ML-r2SCAN+rVV10 gives Ge2Te [P63/mmc] an estimated band gap of 0.00 eV.
ML-r2SCAN+D3 predicts that amorphous silicon-arsenic-selenium (14 at.% Si, 41 at.% As and 45 at.% Se) (remark: a learned potential made the glass) has a formation energy of -0.12 eV/atom.
ML-r2SCAN+rVV10 gives the V(110)/single-layer TiS3 contact a unrelaxed work of separation of 6.46 J/m².
ML-DFT (r2SCAN) gives the (20-1) surface of W2TiC2 [C2/m] a work function of 4.09 eV.
ML-HSE06 + spin-orbit coupling gives the junction between Ge0.40625Si0.59375 and Ge0.5Si0.5 on a (110) Si substrate (remark: this method failed a lab check) an electron barrier from the first layer into the second of 0.02 eV.
ML-r2SCAN+rVV10 predicts that orthorhombic BaTiO3(100) deposited on orthorhombic TiB(101) (remark: this method failed a lab check) has a work of separation of 3.31 J/m².
ML-r2SCAN+U predicts that the Ba_Ni–Ni_Ba double antisite in barium nickel oxide Ba2NiO3 [C2/c, no. 15] (charge: 0) has an energy to exchange two nearby atoms of 3.91 eV.
ML-DFT (r2SCAN) predicts that an YPd3/AlP(001) stack has an interface energy of 0.43 J/m².
ML-r2SCAN+rVV10 with HSE06 band edges predicts that Fd-3m LaRu2(110) on Pnma LaCrO3(001) (remark: this method failed a lab check) has an electron barrier of 1.83 eV.
ML-r2SCAN with HSE06 band edges gives chlorine substituting for oxygen in Co3V2TaBa6Se12O6 [P2_1/c, no. 14] (remark: further charges may be stable) a transition level above valence band (+1/0) of 0.90 eV.
ML-r2SCAN+rVV10 with HSE06 band edges predicts that P-62m TaN(10-10) on F-43m AlP(110) (remark: this method failed a lab check) has an electron barrier of 0.74 eV.
ML-r2SCAN+rVV10 predicts that amorphous Sn-In-Mg-Zn-O (cation ratio Sn:In:Mg:Zn = 35:34:19:12) (remark: a learned potential made the glass) has a Young's modulus of 118 GPa.
ML-DFT (r2SCAN) gives a neutral Se vacancy in Ba2WSe3F4 [Cc] (Se-rich) a formation energy of 1.54 eV.
ML-HSE06 + spin-orbit coupling predicts that In0.25Ga0.75Sb/InP on InP(001) (remark: this method failed a lab check) has an electron barrier from the first layer into the second of -0.37 eV.
ML-DFT (r2SCAN) predicts that Cr in W at 600 K has a free energy of segregation to grain boundaries of -0.62 eV.
ML-DFT (r2SCAN) predicts that the (111) surface of Sr2CdS3 [Pnma] has a surface energy of 0.62 J/m².